Estimated by a model fitted to DFT

With ML-predicted r2SCAN+rVV10, we obtain for a film of Td-TaIrTe4(001) on orthorhombic TiSi(001) a work of separation of 0.85 J/m².

With ML-predicted r2SCAN+rVV10, we obtain for Pd(111) on Ga2O3(0001) (corundum structure) (remark: this method failed a lab check: a work of adhesion's change between two substrates) a work of separation of 1.45 J/m².

With ML-predicted r2SCAN+rVV10, we obtain for a film of bcc Ta(110) on rock-salt CdO(100) (remark: this method failed a lab check: work of separation) a work of separation of 3.76 J/m².

Calculations on a film of tetragonal CuMnAs(001) on tetragonal Cu2CdSiTe4(103) with ML-predicted r2SCAN+rVV10 (remark: this method failed a lab check: work of separation) yield a work of separation of 1.69 J/m².

Calculations on a film of B2 VTc(111) on rhombohedral Bi4Te3(10-14) with ML-predicted r2SCAN+rVV10 (remark: this method failed a lab check: work of separation) yield a work of separation of 3.09 J/m².

Calculations on a film of hcp Os(10-11) on fcc Cu(111) with ML-predicted r2SCAN+rVV10 yield a work of separation of 4.29 J/m².

Calculations on a film of hexagonal YB2(11-20) on monoclinic TaAs2(20-1) with ML-predicted r2SCAN+rVV10 yield a work of separation of 2.26 J/m².

With ML-predicted r2SCAN+rVV10, we obtain for a film of cubic TiC(100) on rock-salt PaN(100) a work of separation of 2.52 J/m².

Calculations on a film of orthorhombic ZrGe2(021) on C49 ZrSi2(021) with ML-predicted r2SCAN+rVV10 yield a work of separation of 2.97 J/m².

With ML-predicted r2SCAN+rVV10, we obtain for a film of B2 HoRh(110) on tetragonal InGaP2(112) [zincblende (110)] (remark: this method failed a lab check: work of separation) a work of separation of 2.32 J/m².

Calculations on a film of rock-salt PaN(111) on tetragonal Ti5Si4(100) with ML-predicted r2SCAN+rVV10 yield a work of separation of 3.21 J/m².

With ML-predicted r2SCAN+rVV10, we obtain for Cmcm SrSn(111) on P63/mmc Mg(10-10) a work of separation of 1.02 J/m².